Learned estimates of DFT results for materials that may not exist

At the ML-r2SCAN+D3 level, non-crystalline GeAsSe (atomic ratio Ge:As:Se = 68:19:13) (remark: a learned potential made the glass) shows an estimated E_gap (excl. tail states) of 1.26 eV.